Surrogate-model predictions

| Crystal | Space group | System | Method | Remark | Result |
|---|---|---|---|---|---|
| Si2N2O | Cmc21 | Te on N's site next to interstitial Ni | ML-HSE | - | pair binding energy for Te_N^+1 + Ni_i^+1 ⇌ (Te_N–Ni_i)^+2 (isolated defects minus complex) -0.52 eV |
| tetragonal SrTiO3 | I4/mcm | Hf on Sr's site next to Mo on Sr's site | estimated HSE | shallow levels aren't counted | triple donor level (+3/+2) above E_v 3.07 eV |
| zinc-blende ZnSe | F-43m | Fe on Zn's site next to interstitial Cl | ML-predicted HSE | shallow levels aren't counted | donor level (+1/0) above E_v 0.58 eV |
| low quartz (silicon dioxide) | - | F-Fe pair (F_i–Fe_i) | ML-estimated HSE | - | pair binding energy for F_i^0 + Fe_i^+1 ⇌ (F_i–Fe_i)^+1 (isolated defects minus complex) 2.33 eV |